Properties predicted by machine learning for materials that may not exist (not simulated directly)

Calculations on As4Bi2CoFeS16 in I-4m2 with ML-r2SCAN+U yield a CBM effective mass of 13.5 m0.
Calculations on the TiNi2Ga/ZnSe (001) contact with ML-r2SCAN meta-GGA yield an interface energy E_int of 0.51 J/m^2.